ML-r2SCAN+rVV10 predicts that the interchange of one Cr atom and one Th atom in Cr$_{2}$ThO$_{8}$ in No. 12 (charge: 0) has a ΔE for site exchange of a nearby atom pair of 3.59 eV.